crystal; symmetry; theory; remark; result
LiRhAl3; Cmcm, #63; ML-r2SCAN; -; direction-averaged coefficient of linear thermal expansion (CLTE) at room temperature 12.5 ×10⁻⁶ K⁻¹
single-layer SnS2 in contact with Ti2CCl2; -; ML-r2SCAN+rVV10 with HSE06 band edges; this method failed a lab check; n-type barrier height 0.25 eV
bilayer Cr3S4; -; ML-r2SCAN+rVV10; this method failed a lab check; interlayer separation energy 0.366 J m-2
Ca3La5MgSb4P2; P4/mmm, #123; ML-r2SCAN+rVV10; -; enthalpy of formation -1.32 eV atom⁻¹
MgHgSn2P4; I-4, #82; ML-r2SCAN, quasi-harmonic to first order; -; r²SCAN orientation-averaged coefficient of linear thermal expansion at room temperature 5.1 ×10⁻⁶ K⁻¹
Nb(110) on top of ZrO2-terminated BaZrO3(001); -; ML-r2SCAN+rVV10; this method failed a lab check; work of separation (WoS) 1.67 J m-2
β-Ga2O3/β-Al0.75In0.5Ga0.75O3 heterojunction, coherently strained to (−201)-oriented β-AlIn0.25Ga0.75O3; -; an ML model of a dielectric-dependent hybrid + SOC; this method failed a lab check; CBM of the second layer relative to the first layer 0.21 eV
InGaAs2(112) [zincblende (110)] on top of NiSi(001); -; ML-r2SCAN+rVV10; this method failed a lab check; work of interfacial separation 1.55 J m-2